Machine-learning estimates, not calculations

Crystal  Method  Remark  Work of separation [J/m²]
P63/mmc Zr(0001) on I-42d AgGaTe2(103)  estimated r2SCAN+rVV10  this method failed a lab check: work of separation  2.34
P63mc Ru7B3(0001)/Fd-3m LaRu2(100)  estimated r2SCAN+rVV10  -  4.16
P63mc MgTe(11-20)/Cmcm InI(010)  estimated r2SCAN+rVV10  -  0.23
Os(0001) on B-ended ScB2(11−21) (aluminium diboride structure)  estimated r2SCAN+rVV10  this method has passed no lab check, and failed one on pairs that react  4.94
Pa-3 ZnSe2(110)/I-42d AgInTe2(110)  estimated r2SCAN+rVV10  -  0.7
Fd-3m Ge(100)/Pa-3 RuTe2(100)  estimated r2SCAN+rVV10  -  1.4
I4/mmm Pa(101)/I4/mmm Pt2Si(100)  estimated r2SCAN+rVV10  -  4.46
Pm-3m TmIn3(111)/Pm-3m CuAu3(111)  estimated r2SCAN+rVV10  -  2.24
I41/amd YSi2(001)/P41212 MgAs4(100)  estimated r2SCAN+rVV10  this method failed a lab check: work of separation  0.89
Ibam Ti6Ge5(010) on Cmcm Pd3Te2(010)  estimated r2SCAN+rVV10  -  2.65
Fm-3m YSe(100)/P63/mmc Mo2GaC(0001)  estimated r2SCAN+rVV10  -  2.23
Fm-3m ScS(100)/I4/mmm Sr2ZnN2(001)  estimated r2SCAN+rVV10  this method failed a lab check: work of separation  2.15
F-43m ZnSe(100) on Fm-3m BaTe(100)  estimated r2SCAN+rVV10  -  0.57
Fm-3m DyH2(110) on Pnna BiNbO4(010)  estimated r2SCAN+rVV10  this method failed a lab check: work of separation  1.66
I-4 Zr3Te(110)/I4/mmm Pt2Si(112)  estimated r2SCAN+rVV10  -  4.52
R-3 CaSnO3(0001) on P63/mmc K3As(0001)  estimated r2SCAN+rVV10  -  1.28